sodium magnesium ruthenium oxide (Na3Mg2RuO6) (C2/m, no. 12), (001)-oriented surface
functional: ML-r²SCAN
specific surface energy: 1.18 J/m^2

CdSe0.3125Te0.6875/In0.125Al0.875As0.5Sb0.5 on GaSb(110)
functional: ML-HSE06 + SOC
remark: this method failed a lab check
VBO (CdSe0.3125Te0.6875 relative to In0.125Al0.875As0.5Sb0.5): -0.21 eV

Pd-Rh-Au compound Pd2Rh5Au2 (P-1, no. 2)
functional: ML-r²SCAN
free-carrier plasma frequency: 4.50 eV

Fe-Ni-Rh-Sn compound Fe3NiRh2Sn3 (P-62m, no. 189)
functional: ML-r²SCAN
estimated Eg: 0.00 eV

a-SiO2/a-HfO2 (oxide layer: 75% Zr + 25% Ge)
functional: ML-r²SCAN
remark: a learned potential made the glass; this method failed a lab check; the HfO2 is largely crystalline
ΔVT: -0.095 V

a-Si0.54Al0.46OxNy (N/(N+O) = 0.06)
functional: ML-r²SCAN
remark: a learned potential made the glass
low-frequency dielectric constant: 5.85

thallium protactinium plutonium nitride (Tl3PaPu2N6) (C2/m, no. 12)
functional: ML-r²SCAN+rVV10
enthalpy of formation: -0.92 eV atom⁻¹

Cr-Ni-Pd compound Cr3Ni3Pd (P63/mmc, no. 194)
functional: ML-r²SCAN
free-carrier plasma frequency: 2.18 eV

magnesium zinc phosphide (MgZn2P2) (P-3m1, no. 164)
functional: ML-r²SCAN
Tr(κL)/3 of the isotopically pure material at room temperature (BTE, r2SCAN functional): 3.4 W/(m·K)

CaTiO3/CaZrO3 on KTaO3(001)
functional: an ML model of a dielectric-dependent hybrid + SOC
remark: this method failed a lab check
VBO (CaTiO3 relative to CaZrO3): 0.62 eV

ZnBaAsF (P4/nmm, no. 129), chromium atom occupying a zinc lattice site (Cr_Zn)
functional: ML-HSE06
remark: further charges may be stable
acceptor ionization energy (-1/0): 0.72 eV

ZrOs2/BeTe(001)
functional: ML-r²SCAN with HSE06 band edges
remark: this method failed a lab check
n-type Schottky barrier height: 1.83 eV

P-3m1 HfTe2(0001) on Cmce KO(010)
functional: ML-r²SCAN+rVV10 with HSE06 band edges
remark: this method failed a lab check
n-type Schottky barrier height: 3.28 eV

Cd3Zn2TeSe4 (Imm2), at 300 K
functional: ML-r²SCAN+rVV10
κ_lat without phonon-isotope scattering: 3.5 W/(m·K)

Dy4Li2F (Imma), (110) surface
functional: ML-r²SCAN
specific surface energy: 0.82 J/m^2

BAlSe3 (Cc, no. 9)
functional: ML-HSE06
enthalpy of formation: -0.56 eV atom⁻¹

vanadium molybdenum selenide (V6MoSe14) (Cm, no. 8)
functional: ML-r²SCAN
enthalpy of formation: -0.81 eV atom⁻¹

Ag4GeO4 (P-1, no. 2)
functional: ML-G0W0 with spin-orbit coupling
estimated Eg: 1.32 eV

samarium palladium antimonide (Sm2Pd2Sb) (C2/c, no. 15)
functional: ML-r²SCAN
elastic shear modulus: 29.2 GPa

Ba-Sr compound Ba3Sr2 (P21/m, no. 11)
functional: ML-r²SCAN
room-temperature resistivity: 84 uOhm cm

a-SiO2/a-HfO2 (oxide layer: 75% Ti + 25% Sm)
functional: ML-r²SCAN
remark: a learned potential made the glass; this method failed a lab check; the HfO2 is largely crystalline
ΔVT: -0.159 V

Bi2Gd14Se7O17 (P21, no. 4), at 300 K
functional: ML-r²SCAN
κ_lat without phonon-isotope scattering: 1.98 W/(m·K)

Cd4C3O (Cmmm)
functional: ML-r²SCAN
estimated Eg: 0.00 eV

Mg(0001) on a B-type pentoxide-structured Ta2O5(110) substrate
functional: ML-r²SCAN+rVV10
remark: this method failed a lab check
work of separation (WoS): 1.05 J/m^2

WC/CdZnTe2(001)
functional: ML-r²SCAN
interfacial energy γ: 2.65 J/m^2

AgSbO3/LaAl0.25Sc0.75O3 on CaTiO3(001)
functional: an ML model of a dielectric-dependent hybrid + SOC
remark: this method failed a lab check
VBO (AgSbO3 relative to LaAl0.25Sc0.75O3): 0.55 eV

P63/mmc Sm(0001) on I-42m Zr3GeO8(101)
functional: ML-r²SCAN+rVV10 with HSE06 band edges
remark: this method failed a lab check; 4f levels left out
n-type Schottky barrier height: 0.89 eV

lithium nickel oxide (Li2Ni4O5) (P63mc, no. 186)
functional: ML-r²SCAN+U
elastic shear modulus: 90 GPa

CaSnO3/CaHfO3 on LSAT(001)
functional: an ML model of a dielectric-dependent hybrid + SOC
remark: this method failed a lab check
CBO (CaHfO3 relative to CaSnO3): 1.86 eV

orthorhombic LaCrO3(001)/tetragonal MnO2(110) stack
functional: ML-r²SCAN+rVV10 with HSE06 band edges
VBO (LaCrO3 relative to MnO2): -0.07 eV

Ir (Fm-3m, no. 225), isolated Co solute atom
functional: ML-r²SCAN
ΔH_sol (elemental solute reference): 0.12 eV

crystalline WN on amorphous HfO2 with 7 O/nm² between them
functional: ML-r²SCAN
remark: a learned potential made the glass; this method failed a lab check
WF_eff: 5.17 eV